{"compound": "triclinic Cr9Ba3P12N14O28", "space_group": "P-1, triclinic", "method": "ML-r2SCAN+U", "bulk modulus [GPa]": 87}